{"compound": "monoclinic zinc iron chloride ZnFe2Cl8", "space_group": "C2/m", "method": "ML-r²SCAN+U+rVV10", "remark": "without LO-TO splitting", "highest zone-center phonon frequency [cm-1]": 398}
{"compound": "BaSnO3/KTaxNb1−xO3 (x = 0.5) heterojunction, pseudomorphic on BiInO3(001)", "method": "an ML model of a dielectric-dependent hybrid + spin-orbit coupling", "remark": "this method failed a lab check", "hole barrier from the first layer into the second [eV]": -0.53}
{"compound": "rhombohedral iron molybdenum oxide Fe2MoO6", "space_group": "R3m", "method": "ML-HSE06", "estimated band gap [eV]": 3.40}
{"compound": "CrNpOS2", "space_group": "C2/m", "system": "(11-2) surface", "method": "ML-r2SCAN", "surface energy [J/m2]": 0.85}